Estimated by a model fitted to DFT

ML-estimated r2SCAN+rVV10 gives a Sb (0001) coating on α-MoB-type WB (112) (remark: this method has passed no lab check, and failed one on pairs that react) a work of separation of 1.22 J/m².
ML-estimated r2SCAN+rVV10 gives Fd-3m ScNi2(100) on I41/amd Mo2N(001) a work of separation of 3.34 J/m².
ML-estimated r2SCAN+rVV10 predicts that F-43m GaP (110) covered by Pnnm RuSb2 (110) has a work of separation of 0.78 J/m².
ML-estimated r2SCAN+rVV10 gives Pm-3m SrHg (111) covered by P63/mmc V2AlC (0001) a work of separation of 2.34 J/m².
ML-estimated r2SCAN+rVV10 predicts that P6222 NbGe2 (0001) covered by Pm-3m LuPd (110) has a work of separation of 2.79 J/m².
ML-estimated r2SCAN+rVV10 predicts that P6/mmm ThNi2(10-11) on Pm-3m AuZn(100) has a work of separation of 2.73 J/m².
ML-estimated r2SCAN+rVV10 predicts that Cmc21 Cs2Se3 (110) covered by Pnma BaH2 (001) has a work of separation of 0.47 J/m².
ML-estimated r2SCAN+rVV10 gives Pnma SrTa2O6 (100) covered by Cmcm La3TaO7 (001) a work of separation of 1.35 J/m².
ML-estimated r2SCAN+rVV10 gives I4/mmm VNi3 (101) covered by Fd-3m MgCu2 (111) a work of separation of 3.96 J/m².
ML-estimated r2SCAN+rVV10 gives Im-3 CoSb3(110) on R-3m RbYS2(10-14) a work of separation of 0.68 J/m².
ML-estimated r2SCAN+rVV10 gives I41/amd Mo2N(001) on P6222 NbGe2(0001) a work of separation of 3.47 J/m².
ML-estimated r2SCAN+rVV10 gives Pm-3m Ca3PN (110) covered by I4/mmm MoSi2 (001) (remark: this method failed a lab check: work of separation) a work of separation of 1.22 J/m².
ML-estimated r2SCAN+rVV10 predicts that P63/mmc Ru(10-10) on Pbam Ca2SnO4(101) (remark: this method failed a lab check: work of separation) has a work of separation of 1.55 J/m².
ML-estimated r2SCAN+rVV10 gives I4/mcm Ta2B(101) on Pm-3m CsPbF3(110) (remark: this method failed a lab check: work of separation) a work of separation of 2.01 J/m².
ML-estimated r2SCAN+rVV10 predicts that Pnma TaVO5 (101) covered by Im-3m Cr (111) (remark: this method failed a lab check: work of separation) has a work of separation of 1.97 J/m².
ML-estimated r2SCAN+rVV10 predicts that Fm-3m Au(110) on Pnma ScAlO3(100) (remark: this method failed a lab check: work of separation) has a work of separation of 1.09 J/m².
ML-estimated r2SCAN+rVV10 gives P213 CoSi (100) covered by Pm-3m Ti3AlN (100) a work of separation of 3.32 J/m².
ML-estimated r2SCAN+rVV10 predicts that Fm-3m K2O (111) covered by I-42m Cu2WS4 (001) has a work of separation of 0.33 J/m².
ML-estimated r2SCAN+rVV10 predicts that F-43m VFeSb (110) covered by P63/mmc YSF (10-10) has a work of separation of 1.47 J/m².
ML-estimated r2SCAN+rVV10 gives Pnma CaTiO3 (010) covered by Fm-3m Al (100) (remark: this method failed a lab check: work of separation) a work of separation of 1.45 J/m².
ML-estimated r2SCAN+rVV10 predicts that Fm-3m CoSi2 (111) covered by Fd-3m SrPd2 (111) has a work of separation of 2.22 J/m².
ML-estimated r2SCAN+rVV10 predicts that P63/mmc Cd (0001) covered by Fm-3m Ag (111) has a work of separation of 1.83 J/m².
ML-estimated r2SCAN+rVV10 gives Fd-3m ZnGa2O4 (100) covered by Fm-3m YSe (100) (remark: this method failed a lab check: work of separation) a work of separation of 2.81 J/m².
ML-estimated r2SCAN+rVV10 predicts that P-3m1 Ta2C (01-11) covered by Pm-3m Ba3SnO (110) has a work of separation of 1.35 J/m².